Surrogate-model predictions for possibly hypothetical materials.

[ML-r2SCAN meta-GGA] AlPt6Hf (P4/mmm): electron-phonon resistivity at 300 K = 20.2 micro-ohm cm
[ML-DFT (PBEsol)] InCo2Sc (Pmma): electron-phonon resistivity at 300 K = 54 micro-ohm cm
[ML-r2SCAN meta-GGA] ZrCaAs4 (Pm): electron-phonon resistivity at 300 K = 71 micro-ohm cm
[ML-DFT (PBEsol)] CrY2Te (Cmcm): electron-phonon resistivity at 300 K = 110 micro-ohm cm
[ML-r2SCAN meta-GGA] Sc2Zn5Ga2Rh5 (R-3m): electron-phonon resistivity at 300 K = 26.5 micro-ohm cm
[ML-DFT (PBEsol)] Zn3V (P4/mmm): electron-phonon resistivity at 300 K = 18.8 micro-ohm cm
[ML-r2SCAN meta-GGA] Sn2Be4Pd3 (R3m): electron-phonon resistivity at 300 K = 16.6 micro-ohm cm
[ML-r2SCAN meta-GGA] DyFe6Ge6 (Cm): electron-phonon resistivity at 300 K = 119 micro-ohm cm